crystal & space group & functional & effective mass of holes [m_0] \\
\hline
orthorhombic CdCaCs₂P₂ & Ibam & ML-r²SCAN+rVV10 & 1.22 \\